Read every value below as a machine-learned estimate of what the stated method would give, not as a calculation or measurement. Some random noise has been added.

ML-predicted HSE06 puts the binding energy (drop in energy from two distant neutral defects to one neutral pair) for the Y-on-Ca substitution adjacent to the Be_Ca substitutional defect in CaF2 at 1.65 eV.
Next is the TiGe2/Si(111) interface with the Zn_i defect (remark: an idealized interface), where ML-predicted r2SCAN puts the dopant segregation energy (best interface site relative to the semiconductor interior, negative if the interface is preferred) at about -2.1 eV.
ML-predicted HSE06 neutral-interstitial binding energy for Si (Fd-3m) containing an extra Co atom between lattice sites attached to a vacant site bordered by four B in substitutional positions: about 1.94 eV.
The ML-predicted HSE06 neutral-state binding energy for an extra Cu atom between lattice sites in the first coordination shell of Pd at a site normally held by B in BN (P63/mmc) is 2.9 eV.
At the ML-predicted HSE06 level, the complex binding energy (sum of the two neutral formation energies minus that of the neutral pair) for one Sc atom in an interstitial position with the As_Al substitutional defect as its nearest neighbour in θ-Al2O3 is about 2.28 eV.
The table lists the ML-predicted r2SCAN+rVV10 relaxed work of adhesion for Mo(110) in contact with rock salt-type LiF(001) across an interface containing 0.56 ML of P (remark: this method failed a lab check: a work of adhesion's change between two substrates) as 0.2 J/m2.
For an interstitial vanadium atom at the interface that Ge(001) forms with Cr (bcc) (remark: an idealized interface), the bulk-to-interface segregation energy expected from ML-predicted r2SCAN is -4.24 eV.
For a system consisting of the Co_i defect at the buried interface of ScSi-covered SiGe(001) (remark: an idealized interface), the ML-predicted r2SCAN interfacial segregation energy is -2.41 eV.
With ML-predicted r2SCAN, the bulk-to-interface segregation energy for the YSb/Ge(001) interface with S occupying one Ge site (remark: an idealized interface) is about -2.49 eV.
